Machine-learning estimates, not calculations

Compound & Space group & Case & Functional & Remark & Result \\
\hline
α-Al2O3 & R-3c & vacant O site immediately neighbouring the Cu_i defect & estimated HSE06 & shallow levels aren't counted & (+3/+2) level measured from the valence band maximum 2.77 eV \\
crystalline InGaZnO4, with Ga and Zn ordered in rows & - & first-neighbour pair formed by Ca occupying one Zn site and the As_Ga substitutional defect & estimated HSE06 & shallow levels aren't counted & energy of the +2/0 transition above the valence band top 2.7 eV \\
bulk hexagonal BN & - & As_B-Sc_B complex & ML-estimated HSE06 & shallow levels aren't counted & location of ε(+1/0) above the valence band edge 2.68 eV \\
rutile GeO2 & P42/mnm & complex of Sr on the Ge site and interstitial F & estimated HSE06 & shallow levels aren't counted & E(-2/-3) − E_VBM 2.24 eV \\
o-HfO2 & Pca21 & complex of C in place of one O atom and a Na atom occupying a Hf site & ML-HSE06 & shallow levels aren't counted & -2/-3 level, VBM-referenced 3.82 eV \\
SiGe, ordered as zinc blende (the real alloy is random) & - & Mg_Ge-Ni_i complex & estimated HSE06 & shallow levels aren't counted & 0/-1 ionization level above the VBM 0.38 eV \\
bixbyite In2O3 & - & Ag on the In site paired with Mn at an In site & surrogate HSE06 & shallow levels aren't counted & position of the +1/0 level above the VBM 0.79 eV \\
wurtzite AlN & P63mc & Zr_Al substitution beside Cl in place of one N atom & ML-predicted HSE06 & shallow levels aren't counted & 0/-1 ionization level above the VBM 5.32 eV \\
B1 MgO & - & substitutional La on the Mg site with a vacancy on the O sublattice as its nearest neighbour & surrogate HSE06 & shallow levels aren't counted & ε(+3/+2) above the valence band maximum 1.95 eV \\
silicon & - & interstitial oxygen beside an extra, interstitial cobalt atom & estimated HSE06 & shallow levels aren't counted & transition level above valence band (+1/0) 1.11 eV \\
4H-SiC & - & Cr_i interstitial next to a F_i interstitial & surrogate HSE06 & shallow levels aren't counted & +3/+1 thermodynamic level (from VBM) 0.17 eV \\
C & Fd-3m & Be_i-Li_i complex & ML-estimated HSE06 & shallow levels aren't counted & ε(+2/+1) above the valence band maximum 1.61 eV \\